Surrogate-model predictions

[estimated HSE06] HfZrO4 [Pc], complex of Ca at a Zr site and an extra, interstitial Hf atom, an ordered alloy: binding energy for Ca_Zr(-2) + Hf_i(-2) → Ca_Zr–Hf_i(-4) = -0.08 eV
[ML-DFT-HSE06] monoclinic HfO2 [P21/c, monoclinic], complex of a vanadium interstitial and a native oxygen interstitial (remark: shallow levels aren't counted): acceptor ionization energy (0/-) = 3.87 eV
[estimated HSE06] bixbyite Y2O3, La on Y's site next to Sn on Y's site: charge-conserving binding energy for La_Y(0) + Sn_Y(-1) → La_Y–Sn_Y(-1) = 0.14 eV
[estimated HSE06] cubic BN, manganese atom occupying a boron site paired with interstitial hydrogen: energy gain upon Mn_B(-1) + H_i(+1) → Mn_B–H_i(0) = 2.52 eV
[ML-r2SCAN] 4H-SiC, Sn(C) diffusing via V(C) in charge state -2: diffusion barrier = 4.54 eV
[ML-estimated HSE06] GaN, interstitial W atom in the +6 charge state, wurtzite: migration enthalpy = 2.2 eV
[surrogate HSE06] monoclinic ZrO2, Sn_Zr-H_i complex: binding energy, neutral complex from neutral partners = 1.03 eV
[ML-estimated HSE06] corundum (Al2O3), nearest-neighbour configuration of S on the O sublattice and one Ge atom in place of a host Al atom: defect-pair binding energy for Ge_Al(+1) + S_O(+2) → Ge_Al–S_O(+3) = -0.56 eV
[ML-estimated HSE06] wurtzite AlN, interstitial Al immediately neighbouring As occupying one Al site: reaction energy gain for As_Al(0) + Al_i(+3) → As_Al–Al_i(+3) = 1.33 eV
[ML-predicted r2SCAN] In0.5Ga0.5As, with In and Ga in alternate (001) planes (the real alloy is mostly random), Be_i [0]: migration enthalpy = 0.83 eV
[ML-predicted r2SCAN] zinc-blende ZnS, diffusing Br interstitials [+1]: hopping barrier for long-range diffusion = 0.65 eV
[estimated HSE06] orthorhombic Si2N2O, vacant N site beside Ba replacing a Si atom: binding energy of the pair in charge state +2 = 3.57 eV
[estimated HSE06] wurtzite ZnO, lithium atom occupying a zinc site paired with interstitial potassium: energy released by the reaction Li_Zn(-1) + K_i(+1) → Li_Zn–K_i(0) = 0.85 eV
[ML-estimated HSE06] β-Ga2O3, interstitial Sn in the 0 charge state: migration barrier = 0.63 eV
[ML-predicted HSE06] zinc-blende InP, nearest-neighbor pair of a Be_i interstitial and a Zr atom occupying an In site (remark: shallow levels aren't counted): ε(+3/+1) above the valence band maximum = 0.87 eV
[ML-predicted HSE06] alpha-quartz GeO2, V_Ge defect immediately neighbouring a vacancy left by a missing Ge atom (remark: shallow levels aren't counted): transition level above valence band (0/-1) = 3.47 eV
[estimated HSE06] Si-I, Cr_i-Si_i pair (remark: shallow levels aren't counted): location of ε(+1/0) above the valence band edge = 0.42 eV
[ML-estimated HSE06] crystalline InGaZnO4, with Ga and Zn ordered in rows, Y on Ga's site next to Zn on Ga's site: energy lowering upon pairing, Y_Ga(0) + Zn_Ga(-1) → Y_Ga–Zn_Ga(-1) = 0.06 eV
[ML-predicted HSE06] fluorite CaF2, Sb_Ca-Sb_Ca pair: binding energy (Fermi level at mid-gap) = -0.31 eV
[ML-HSE06] rock-salt MgO, O_i defect paired with substitutional C on the Mg site at nearest-neighbour distance: Fermi-level-dependent binding energy at the conduction band's bottom = 1.03 eV
[ML-HSE06] bixbyite In2O3 [Ia-3], nearest-neighbor pair of fluorine replacing an oxygen atom and substitutional carbon on the indium sublattice: binding energy (positive if they attract) (between neutral defects) = 0.7 eV